Machine-learning estimates, not calculations

Q: What does estimated HSE06 give for a nearest-neighbor pair of Y at a Hf site and S at an O site in monoclinic HfO2 (P21/c)?
A: The binding energy of the pair in charge state +5 is 1.65 eV.

Task: estimate the surrogate r2SCAN result for Fe atom at an interstitial site in the +2 charge state in Al2O3 (θ-phase).
Answer: migration barrier 0.58 eV

Q: What does ML-estimated HSE06 give for a complex of substitutional F on the C sublattice and Sn at a C site in 4H-SiC (remark: shallow levels aren't counted)?
A: The transition level above valence band (0/-1) is 2.84 eV.

Task: estimate the ML-predicted HSE06 result for Al on Zr's site next to W on Zr's site in monoclinic ZrO2.
Answer: complex binding energy for total charge -1 0.11 eV